Within ML-r2SCAN+rVV10 with HSE06 band edges, CuPd(110) on top of Sc2Si2O7(110) (thortveitite type) is found to have an n-type Schottky barrier of 2.27 eV.
W(110) on AlF3(11−20) (rhombohedral trifluoride structure) was studied in ML-r2SCAN+rVV10 with HSE06 band edges, where its n-type Schottky barrier equals 3.05 eV.
Within ML-r2SCAN+rVV10 with HSE06 band edges, Zn(0001) on HfO2(210) (polar orthorhombic hafnia structure) is found to have an n-type Schottky barrier of 2.35 eV.
Zr(0001) on SnO2(110) (rutile structure) was studied in ML-r2SCAN+rVV10 with HSE06 band edges, where its n-type Schottky barrier equals -0.45 eV.
Within ML-r2SCAN+rVV10 with HSE06 band edges, Ir(001) on top of BeO(11−20) (wurtzite type) is found to have an n-type Schottky barrier of 5.68 eV.
Within ML-r2SCAN+rVV10 with HSE06 band edges, Co(0001) on top of C(001) (diamond structure) is found to have an n-type Schottky barrier of 4.37 eV.
Within ML-r2SCAN+rVV10 with HSE06 band edges, Ir(001) on top of YVO4(110) (zircon type) is found to have an n-type Schottky barrier of 0.75 eV.
Fe(110) on top of LiGaO2(100) (β-NaFeO2 type) was studied in ML-r2SCAN+rVV10 with HSE06 band edges, where its n-type Schottky barrier equals 1.44 eV.
Ir(111) on top of BP(110) (zinc blende type) was studied in ML-r2SCAN+rVV10 with HSE06 band edges, where its n-type Schottky barrier equals 1.44 eV.
Within ML-r2SCAN+rVV10 with HSE06 band edges, Rh(111) on top of ZrO2(100) (polar orthorhombic hafnia structure) is found to have an n-type Schottky barrier of 1.97 eV.
Within ML-r2SCAN+rVV10 with HSE06 band edges, Ag(001) on top of PbWO4(001) (scheelite type) is found to have an n-type Schottky barrier of 1.09 eV.
Within ML-r2SCAN+rVV10 with HSE06 band edges, Sc(0001) on top of La2O3(0001) (A-type sesquioxide type) is found to have an n-type Schottky barrier of 0.76 eV.